an ML model of a dielectric-dependent hybrid + spin-orbit coupling gives the YAl0.5Sc0.5O3/Ba0.5Pb0.5Sn0.5Ti0.5O3 heterojunction, (001) orientation, at the in-plane lattice constant of KNbO3 (remark: this method failed a lab check) a barrier height for holes going from the first layer to the second layer of -0.55 eV.
an ML model of a dielectric-dependent hybrid + spin-orbit coupling gives the KTaO3/K0.5Ag0.5Ta0.25Nb0.75O3 heterojunction, (001) orientation, at the in-plane lattice constant of LaAl0.75Sc0.25O3 (remark: this method failed a lab check) a barrier height for holes going from the first layer to the second layer of -0.75 eV.